Crystal	Symmetry	Case	Method	Result
Sr$_{2}$SiTe$_{2}$S$_{2}$(10$\bar{1}$)	P2$_{1}$/m, No. 11	from the bulk band edges	ML-HSE06	VBM depth below vacuum 4.34 eV
NiCoFe(010)	Imm2, No. 44	-	ML-r2SCAN	WF 4.75 eV